About these data: all values are estimated by a machine-learned model of the named method and are neither calculated nor measured. Some random noise has been added.

The ML-predicted HSE06 number for the defect-defect binding energy of the nearest-neighbour configuration of an interstitial Ni atom and the Pd_i defect in Si (Fd-3m) (remark: all defects neutral) is 1.0 eV.
The ML-predicted HSE06 result for the interstitial trapping energy of the complex formed when Au at an interstitial site joins the vacancy-dopant cluster GaV in Ge (remark: all defects neutral) is 4.4 eV.
In the case of the nearest-neighbour pair of a single Cr interstitial and Pd at an interstitial site in Si (remark: all defects neutral), the pairwise binding energy from ML-predicted HSE06 is 1.4 eV.
The ML-predicted HSE06 binding energy (drop in energy from two distant neutral defects to one neutral pair) for the first-neighbour pair formed by the Ge vacancy and Al substituting for Si in SiGe, ordered as zinc blende (the real alloy is random) is 1.0 eV.
The pairwise binding energy that ML-predicted HSE06 assigns to Si (Fd-3m) containing a single Al interstitial and substitutional Zr on the Si site as nearest neighbours (remark: all defects neutral) is 1.66 eV.
Method: ML-predicted HSE06; property: pair binding strength (energy by which the neutral pair lies below its separate neutral constituents); structure: the nearest-neighbour pair of the Cu interstitial and a single Y atom replacing Si in Si; value: 2.10 eV.
The entry for a pair of adjacent defects in SiGe (F-43m) comprising substitutional Ta on the Ge site and Nb substituting for Ge records the ML-predicted HSE06 pair binding energy (neutral charge states, negative if unbound) as 1.1 eV.
Based on ML-predicted HSE06, the pairing energy (isolated neutral defects minus neutral pair, positive if bound) for the Li_Si substitutional defect in the first coordination shell of Nb at an interstitial site in SiGe, ordered as zinc blende (the real alloy is random) is estimated at 2.26 eV.
The ML-predicted HSE06 total association energy (energy released when the vacancy and all dopants come together, all species neutral) for a vacancy whose nearest neighbours include two P and one B in Si (Fd-3m) is about 4.0 eV.
